# ML estimates (not first-principles results)

amorphous Si86Sr14 oxynitride with 22% N; ML-r2SCAN with HSE06's shift (remark: a learned potential made the glass; this method failed a lab check); estimated Tauc optical gap: 5.61 eV
ZnScOxNy glass (Zn:Sc = 89:11, O:N = 56:44); ML-r2SCAN with HSE06's shift (remark: a learned potential made the glass; this method failed a lab check); estimated Tauc optical gap: 2.07 eV
Ga8Ge48Se28Te16 glass; ML-r2SCAN with HSE06's shift (remark: a learned potential made the glass; this method failed a lab check); estimated Tauc optical gap: 0.57 eV
amorphous Ge21Te46S33; ML-r2SCAN with HSE06's shift (remark: a learned potential made the glass; this method failed a lab check); estimated Tauc optical gap: 0.88 eV
amorphous B59Ge41 oxynitride with 17% N; ML-r2SCAN with HSE06's shift (remark: a learned potential made the glass; this method failed a lab check); estimated Tauc optical gap: 4.76 eV
Hf0.59Zn0.41O1.59 glass; ML-r2SCAN with HSE06's shift (remark: a learned potential made the glass; this method failed a lab check); estimated Tauc optical gap: 4.69 eV
P15Se71Si14 glass; ML-r2SCAN with HSE06's shift (remark: a learned potential made the glass; this method failed a lab check); estimated Tauc optical gap: 1.78 eV
amorphous Te69Al28Ti3 oxide; ML-r2SCAN with HSE06's shift (remark: a learned potential made the glass; this method failed a lab check); estimated Tauc optical gap: 3.74 eV
Al0.79Zr0.13W0.08O1.685 glass; ML-r2SCAN with HSE06's shift (remark: a learned potential made the glass; this method failed a lab check); estimated Tauc optical gap: 4.52 eV
Ge0.57Zr0.38Ba0.05O1.95 glass; ML-r2SCAN with HSE06's shift (remark: a learned potential made the glass; this method failed a lab check); estimated Tauc optical gap: 5.13 eV
amorphous Na46Sr36Hf18 oxide; ML-r2SCAN with HSE06's shift (remark: a learned potential made the glass; this method failed a lab check); estimated Tauc optical gap: 3.99 eV
amorphous Sn46Al28Zn26 oxide; ML-r2SCAN with HSE06's shift (remark: a learned potential made the glass; this method failed a lab check); estimated Tauc optical gap: 2.72 eV
amorphous B59Si41 oxynitride with 41% N; ML-r2SCAN with HSE06's shift (remark: a learned potential made the glass; this method failed a lab check); estimated Tauc optical gap: 5.10 eV
Al0.63Si0.34P0.03O1.7 glass; ML-r2SCAN with HSE06's shift (remark: a learned potential made the glass; this method failed a lab check); estimated Tauc optical gap: 6.12 eV
Al0.67Nb0.33O1.83 glass; ML-r2SCAN with HSE06's shift (remark: a learned potential made the glass; this method failed a lab check); estimated Tauc optical gap: 4.40 eV
amorphous Ge21Se34Te45; ML-r2SCAN with HSE06's shift (remark: a learned potential made the glass; this method failed a lab check); estimated Tauc optical gap: 0.94 eV
amorphous Y53Fe47 oxide; ML-r2SCAN with HSE06's shift (remark: a learned potential made the glass; this method failed a lab check); estimated Tauc optical gap: 4.23 eV
LaSrYOxNy glass (La:Sr:Y = 58:28:14, O:N = 85:15); ML-r2SCAN with HSE06's shift (remark: a learned potential made the glass; this method failed a lab check); estimated Tauc optical gap: 3.02 eV
As7Se58Te35 glass; ML-r2SCAN with HSE06's shift (remark: a learned potential made the glass; this method failed a lab check); estimated Tauc optical gap: 0.85 eV
amorphous Ti37Pb33La23W7 oxide; ML-r2SCAN with HSE06's shift (remark: a learned potential made the glass; this method failed a lab check); estimated Tauc optical gap: 3.57 eV
Si0.68B0.23Hf0.09O1.885 glass; ML-r2SCAN with HSE06's shift (remark: a learned potential made the glass; this method failed a lab check); estimated Tauc optical gap: 6.80 eV
In8S63Te29 glass; ML-r2SCAN with HSE06's shift (remark: a learned potential made the glass; this method failed a lab check); estimated Tauc optical gap: 0.94 eV
SiBMgOxNy glass (Si:B:Mg = 91:5:4, O:N = 92:8); ML-r2SCAN with HSE06's shift (remark: a learned potential made the glass; this method failed a lab check); estimated Tauc optical gap: 6.67 eV
amorphous aluminum germanium oxide (Ge/(Al+Ge) = 0.25); ML-r2SCAN with HSE06's shift (remark: a learned potential made the glass; this method failed a lab check); estimated Tauc optical gap: 4.74 eV